| Formula | Symmetry | Theory | Result |
|---|---|---|---|
| Co2Fe2CdMgO8 | P-1, no. 2 | ML-r2SCAN+U | hole mass 4.0 m_e |
| CeAs2O6F2 | P-3m1, no. 164 | ML-r2SCAN+rVV10 | hole mass 2.33 m_e |
| Ga2ZnSeS3 | P1, no. 1 | ML-r²SCAN | hole mass 0.85 m_e |
| C10H16Cl5Cu3N4Se2 | C2/c, no. 15 | ML-r2SCAN+rVV10 | hole mass 9.9 m_e |
| sodium lithium titanium hydride (NaLi3Ti2H12) | P1, no. 1 | ML-r2SCAN+rVV10, averaged at 300 K | mean hole mass 2.50 mₑ |
| BiSr6Sb2P | P21/c, no. 14 | ML-r2SCAN+rVV10 | hole mass 2.24 m_e |
| Sb2CdS4 | Pnma, no. 62 | ML-r2SCAN+rVV10 | hole mass 1.29 m_e |
| strontium lanthanum telluride (SrLa2Te4) | Fd-3m, no. 227 | ML-r²SCAN | hole mass 1.53 m_e |
| ordered In0.5Ga0.5I | P4/mmm, no. 123 | ML-r2SCAN+rVV10 | hole mass 0.203 m_e |
| sodium lanthanum indium chloride (Na2LaInCl6) | R3, no. 146 | ML-r2SCAN+rVV10 | hole mass 5.4 m_e |
| NiP3O9 | P-1 | ML-r2SCAN+U | hole mass 8.9 m_e |
| EuSc(BO3)2 | R-3 | ML-r²SCAN | hole mass 2.93 m_e |